Estimated by a model fitted to DFT

Crystal, Functional, Remark, Work of separation [J/m²]
hexagonal La (0001) deposited on Mo (111), ML-r²SCAN+rVV10, -, 3.15
MoB2 (10-14) deposited on SiB3 (110), ML-r²SCAN+rVV10, this method failed a lab check: work of separation, 3